- Y2Sc7Al15 [No. 38]: ML-r2SCAN meta-GGA bulk modulus K 83 GPa